Estimates for ideal, clean interfaces

Sr (001) on top of Sr-ended SrVO3 (001) was studied in ML-estimated r2SCAN+rVV10 (remark: this method has passed no lab check, and failed one on pairs that react), where its work of interfacial separation per unit area equals 0.88 J/m².
Within ML-estimated r2SCAN+rVV10, Zn (0001) on top of Y-ended YB2 (0001) (remark: this method has passed no lab check, and failed one on pairs that react) is found to have a work of interfacial separation per unit area of 1.98 J/m².
Cu(001) on SiO2(001) (α-cristobalite structure) was studied in ML-estimated r2SCAN+rVV10 (remark: this method failed a lab check: a work of adhesion's change between two substrates), where its work of interfacial separation per unit area equals 1.61 J/m².
tetragonal InGaSb2 (100) [zincblende (110)] on a zircon-type ZrSiO4 (100) substrate was studied in ML-estimated r2SCAN+rVV10, where its interface separation energy equals 0.42 J/m².
monoclinic NdSe2 (100) on a tetragonal AgLaOS (001) substrate was studied in ML-estimated r2SCAN+rVV10, where its interface separation energy equals 1.12 J/m².
Within ML-estimated r2SCAN+rVV10, Im-3m Cs(100) on P4/mmm NbIr(110) is found to have an interface separation energy of 1.09 J/m².
Within ML-estimated r2SCAN+rVV10, cubic TaC (100) on an orthorhombic SrSnO3 (001) substrate (remark: this method failed a lab check: work of separation) is found to have an interface separation energy of 2.16 J/m².
cubic Fe (100) on a cubic RhSi (110) substrate was studied in ML-estimated r2SCAN+rVV10, where its interface separation energy equals 3.78 J/m².
CsCl-type YbIn (110) on a hexagonal WC (10-11) substrate was studied in ML-estimated r2SCAN+rVV10, where its interface separation energy equals 2.81 J/m².
Within ML-estimated r2SCAN+rVV10, tetragonal CuAlSe2 (110) on a zinc-blende BeTe (110) substrate is found to have an interface separation energy of 1.17 J/m².
tetragonal MnIr (112) on a tetragonal ZnSiAs2 (110) substrate was studied in ML-estimated r2SCAN+rVV10 (remark: this method failed a lab check: work of separation), where its interface separation energy equals 2.56 J/m².
Pm-3n Nb3Au(110) on Im-3m Cs(110) was studied in ML-estimated r2SCAN+rVV10, where its interface separation energy equals 0.99 J/m².